Machine-learning estimates, not calculations

According to estimated r²SCAN+rVV10, a film of CaCO₃ (0001) on OsP₂ (010) has a work of separation W_sep of 0.9 J m-2.